* (100)-oriented Ti3Bi2Lu2O12 surface (P4), from the bulk band edges: ML-HSE06 IP 6.66 eV
* amorphous Si63Y29Sr8 oxide: an ML model of a learned potential density ρ 3.31 g/cm3
* Sn (I41/amd), dilute Mn solute: ML-r²SCAN solution energy relative to the elemental solute 0.54 eV
* melt-quenched amorphous Te-Sb-In (39 at.% Sb and 16 at.% In, balance Te): ML-r2SCAN+rVV10 (remark: a learned potential made the glass) density ρ 5.99 g/cm3
* Ta3Ir deposited on amorphous Al2O3: ML-r²SCAN (remark: a learned potential made the glass) rigid work of separation 2.98 J/m²
* (001)-oriented Bi3SbSe2 surface (P1): ML-r2SCAN+rVV10 WF 4.25 eV
* Zn7MgS8 (F-43m): ML-r2SCAN+rVV10 direction-averaged coefficient of linear thermal expansion (CLTE) at 300 K 6.5 ×10⁻⁶ K⁻¹
* Ba3GeO4 (Pnma): ML-HSE06 estimated bandgap energy 3.00 eV